CaO in contact with 4H-SiC / ML-r²SCAN with hybrid band edges (remark: a learned potential made the glass; this method failed a lab check) / conduction band discontinuity (barrier for electrons): -0.60 eV
Mg₀.₅Hf₀.₅O₀.₉₁N₀.₃₉ in contact with GaN / ML-r²SCAN with hybrid band edges (remark: a learned potential made the glass; this method failed a lab check) / conduction band discontinuity (barrier for electrons): 1.07 eV